According to ML-r2SCAN with HSE06's shift, glassy B20.5La12.6Al10.5O38.3N18 (remark: a learned potential made the glass; this method failed a lab check) has a predicted Tauc gap of 4.46 eV.
According to ML-r2SCAN with HSE06's shift, amorphous Ta29Se71 (remark: a learned potential made the glass; this method failed a lab check) has a predicted Tauc gap of 1.90 eV.
According to ML-r2SCAN with HSE06's shift, glassy S-Ge-Sb (32 at.% Ge and 16 at.% Sb, balance S) (remark: a learned potential made the glass; this method failed a lab check) has a predicted Tauc gap of 1.11 eV.
At the ML-r2SCAN with HSE06's shift level, amorphous Si80B20 oxynitride with 22% N (remark: a learned potential made the glass; this method failed a lab check) shows a predicted Tauc gap of 5.72 eV.